Values estimated by a neural network

With ML-r²SCAN, we obtain for ZrPdAl2 in Cmmm a universal anisotropy index A^U of 0.39.
Calculations on ScTiGa3 in Cmcm with ML-r²SCAN yield an ε_2 at 3 eV excluding the intraband (Drude) term of 15.6.
With ML-r²SCAN, we obtain for BeSnP2 in I-42d (at 300 K) a lattice thermal conductivity along the c axis of 35.2 W/m-K.
With ML-r2SCAN+rVV10, we obtain for PbSe(100) [Fm-3m] on MoS2(0001) [P63/mmc] an interfacial dipole of -0.22 eV.